Task: estimate the ML-r²SCAN result for the (001) Mg₃₀O₃₂SrY surface in P4/mmm, tetragonal.
Answer: surface formation energy 0.8 J/m^2

Task: estimate the ML-r²SCAN result for the tungsten/O-terminated diamond(001) contact.
Answer: interfacial energy γ -1.4 J/m^2

Task: estimate the ML-r2SCAN+rVV10 result for O₃SrZn₂ in Imm2, orthorhombic.
Answer: G 30 GPa

Task: estimate the ML-HSE result for Na2BaBeI6 in Cmc21.
Answer: ε_inf 3.4

Task: estimate the ML-HSE result for Al on Be's site in Zn2BeO3 in Imm2 (remark: further charges may be stable).
Answer: (+/0) thermodynamic transition level above the valence band edge 3.5 eV

Q: What does ML-r²SCAN give for the Pb₃Ca/amorphous silica interface (remark: a learned potential made the glass)?
A: The rigid work of separation is 0.9 J/m^2.

Task: estimate the ML-r2SCAN+rVV10 result for the Nb₂PtS₆ homobilayer (remark: this method failed a lab check).
Answer: work of separation W_sep 0.35 J/m^2

Q: What does ML-r2SCAN+rVV10 on a learned potential's paths give for Al migration by the interstitial mechanism in La2AlTe in Cmcm (path: the easiest)?
A: The Em is 0.9 eV.

Q: What does ML-r2SCAN+rVV10 with HSE06 band edges give for a film of P6₃/mmc boron nitride (0001) on I4̄2d silver gallium sulfide (110)?
A: The hole barrier from BN into AgGaS₂ is -0.3 eV.

Q: What does ML-r²SCAN give for CaMn₂N₂ in P6₃/mmc, hexagonal?
A: The G is 76 GPa.

Task: estimate the ML-DD-RSH-CAM result for H at an interstitial site (Hᵢ) in O₄ScTa in Pnc2, orthorhombic (remark: further charges may be stable).
Answer: (0/-) thermodynamic transition level above the valence band edge 5.8 eV

Q: What does ML-HSE give for MgNi₃O₄ in P3̄, trigonal?
A: The ε_inf is 4.4.

Task: estimate the ML-r²SCAN result for a-La₀.₅₃Al₀.₃₄Si₀.₁₃O₁.₅₆ (remark: a learned potential made the glass).
Answer: energy of formation -3.4 eV/atom

Q: What does ML-r2SCAN+rVV10 give for the GaSnTe homobilayer (remark: this method failed a lab check)?
A: The work of separation W_sep is 0.24 J/m^2.

Q: What does ML-r2SCAN+rVV10 give for amorphous Ge47W21Te26Se6 (remark: a learned potential made the glass)?
A: The mass density ρm is 7.3 g/cm^3.

Task: estimate the ML-HSE result for the (111) surface of Cs2HfI6 in Fm-3m (from the bulk band edges).
Answer: VBM depth below vacuum 6.1 eV

Task: estimate the ML-r2SCAN+rVV10 with HSE06 band edges result for Fm-3m Ag(111) on P-3m1 SnS2(0001) (remark: this method failed a lab check).
Answer: Ec − EF at the interface 0.3 eV

Task: estimate the ML-r2SCAN with HSE06 band edges result for the AuSn/β-Ga₂O₃(100) contact (remark: this method failed a lab check).
Answer: Ec − EF at the interface 0.6 eV

Task: estimate the ML-HSE result for Sr8Be2GeSi5O16(YO3)4 in P2.
Answer: predicted energy band gap 6.1 eV

Task: estimate the ML-r2SCAN+D3 result for a-Te₀.₃₇Ge₀.₂₇Sb₀.₂₃Si₀.₁₃ (remark: a learned potential made the glass).
Answer: energy of formation 0.1 eV/atom

Q: What does ML-r2SCAN with HSE06 band edges give for As vacancy in BeGeAsP in I212121 (remark: further charges may be stable)?
A: The (0/-) thermodynamic transition level above the valence band edge is 0.8 eV.

Task: estimate the ML-GGA-PBEsol result for Al₃AuZr₃ in Cmcm, orthorhombic.
Answer: electrical resistivity at 300 K 51 uOhm cm

Task: estimate the ML-r²SCAN result for Ca₂Mg₄Sc₉ in C2/m, monoclinic.
Answer: E_form 0.1 eV/atom

Task: estimate the ML-r²SCAN result for the (111) L10 AuFe surface.
Answer: surface formation energy 1.4 J/m^2

Q: What does ML-r2SCAN with HSE06 band edges give for Cl on O's site in Al8Ti8Ta5Nb3O48 in Cm (remark: further charges may be stable)?
A: The (+/0) thermodynamic transition level above the valence band edge is 3.6 eV.

Task: estimate the ML-HSE06 + spin-orbit coupling result for AlₓGa₁₋ₓN (x = 0.125)/InₓGa₁₋ₓN (x = 0.125) (substrate: GaN(0001)) (remark: this method failed a lab check).
Answer: electron barrier from Al₀.₁₂₅Ga₀.₈₇₅N into In₀.₁₂₅Ga₀.₈₇₅N -0.5 eV

Task: estimate the ML-r2SCAN with HSE06 band edges result for Mg-site Cr (Cr_{Mg}) in Mg₂N₃V in Cmc2₁, orthorhombic (defect formation energy minimized over growth conditions) (remark: further charges may be stable).
Answer: midgap formation energy 0.7 eV

Q: What does ML-r2SCAN, quasi-harmonic to first order give for FeS2 in P6/mmm?
A: The αV/3 at 300 K (r2SCAN) is 9 ppm/°C.

Task: estimate the ML-r²SCAN result for Mg8As4SO in C2.
Answer: bulk modulus B0 62 GPa

Q: What does ML-r²SCAN give for In and Au on each other's sites in YAuIn2 in Cmcm (charge: 0)?
A: The total energy change on exchanging the positions of two nearby atoms is 0.7 eV.

Q: What does ML-r²SCAN give for Ag₂BGaSe₄ in P1̄, triclinic?
A: The conduction-band effective mass is 0.18 mₑ.

Task: estimate the ML-r2SCAN+rVV10 result for a-Sr₀.₃₂Hf₀.₃Sc₀.₂₉W₀.₀₉O₁.₆₃ (remark: a learned potential made the glass).
Answer: mass density ρm 6.0 g/cm^3